crystal, symmetry, method, speed of sound (transverse waves) [km/s]
Ba6Sn2Ge (barium tin germanide), P-62m, ML-r²SCAN, 1.61
Li2MnSnS4 (lithium manganese tin sulfide), Amm2, ML-r²SCAN, 2.37
Ba2Zn3AuAl4, P-4m2, ML-r²SCAN, 2.28
Sr-Cu-Mg-Ni compound SrCuMg2Ni8, R3m, ML-r²SCAN, 2.92